Estimates for ideal, clean interfaces

crystal  theory  remark  W_sep [J m-2]
Ce(001) coating on Hf-ended SrHfO3(101)  ML-estimated r²SCAN+rVV10  this method failed a lab check: a work of adhesion's change between two substrates  1.79
KMgH3(100) with an YP(100) overlayer  ML-estimated r²SCAN+rVV10  this method failed a lab check: work of separation  0.41
Ca2V2O7(100) with a Ge2ON2(010) overlayer  ML-estimated r²SCAN+rVV10  -  1.52
CuAl2(110) with a Pb(100) overlayer  ML-estimated r²SCAN+rVV10  -  1.31
Mo(110) coating on CaF2(110)  ML-estimated r²SCAN+rVV10  this method failed a lab check: a work of adhesion's change between two substrates  0.66
Fm-3m LaS(100) on Im-3m Nb(100)  ML-estimated r²SCAN+rVV10  -  1.91
fcc Co(100) with a Zr9S2(001) overlayer  ML-estimated r²SCAN+rVV10  -  4.04
InGaSb2(100) [zincblende (110)] with a Mg2Si(110) overlayer  ML-estimated r²SCAN+rVV10  -  1.43
FeGa3(101) with a TaB2(10-12) overlayer  ML-estimated r²SCAN+rVV10  this method failed a lab check: work of separation  4.02
SrTiO3(110) with a MnPd(110) overlayer  ML-estimated r²SCAN+rVV10  this method failed a lab check: work of separation  1.34
AlB2(0001) with a Gd2BiO2(101) overlayer  ML-estimated r²SCAN+rVV10  -  1.78
NiAl(110) with a Tc(10-10) overlayer  ML-estimated r²SCAN+rVV10  -  3.88
PrN(100) with a CuS2(100) overlayer  ML-estimated r²SCAN+rVV10  this method failed a lab check: work of separation  1.31
ScNiBi(110) with an Y2C(0001) overlayer  ML-estimated r²SCAN+rVV10  this method failed a lab check: work of separation  2.25
TaNi3(001) with a PrH2(110) overlayer  ML-estimated r²SCAN+rVV10  -  2.44
P-421c Pd4S(100) on R-3m MgAl2Se4(0001)  ML-estimated r²SCAN+rVV10  this method failed a lab check: work of separation  0.81